Values estimated by a neural network for real and hypothetical materials.

ML-DFT (r2SCAN) predicts that BiP₂O₇ [P2₁] has a bulk modulus of 46.6 GPa.